## MnSb₂O₃Cl₂ (P1̄)
ML-HSE06 hybrid DFT results
electronic dielectric constant: 4.0

## MnBa₃O₄ (R3̄m)
ML-r2SCAN meta-GGA results
electronic part of the relative permittivity at the r²SCAN level: 4.3

## TiCdAl₂As₄ (I4̄)
ML-HSE06 hybrid DFT results
electronic dielectric constant: 10

## Bi₂ZnAl₂O₇ (Pba2)
ML-r2SCAN meta-GGA results
electronic dielectric constant: 4.2

## CaAl₂(NH₂)₈ (Pc)
ML-r2SCAN meta-GGA results
electronic part of the relative permittivity at the r²SCAN level: 2.6

## Ca₄AlNbO₈ (P2₁/c)
ML-HSE06 hybrid DFT results
electronic dielectric constant: 3.6

## In₂ZrI₄Cl₂ (C2/m)
ML-r2SCAN and r2SCAN+rVV10 results
electronic dielectric constant: 5.6

## Sr5SPo4 (I4/m)
ML-r2SCAN and r2SCAN+rVV10 results
electronic dielectric constant: 5.9

## ScNbPt₂Sn₂ (Pmn2₁)
ML-r2SCAN meta-GGA results
electronic dielectric constant: 18

## Y₃BiO₇ (Cmme)
ML-HSE06 hybrid DFT results
electronic dielectric constant: 4.2

## CoTaO₄ (C2/m)
ML-r2SCAN+U and HSE06 results
electronic dielectric constant: 4.9

## KRbCu2SiGeS6 (Pm)
ML-r2SCAN meta-GGA results
electronic part of the relative permittivity at the r²SCAN level: 4.8

## RbCdBr₃ (rubidium cadmium bromide) (Pnma)
ML-r2SCAN meta-GGA results
electronic dielectric constant: 3.4

## SrAs₂O₆ (P3̄1m)
ML-r2SCAN meta-GGA results
electronic part of the relative permittivity at the r²SCAN level: 3.2

## CaMgSe₂ (P3m1)
ML-r2SCAN meta-GGA results
electronic part of the relative permittivity at the r²SCAN level: 4.5

## Na₂Ni(SeO₄)₂ (P1̄)
ML-HSE06 hybrid DFT results
electronic dielectric constant: 2.7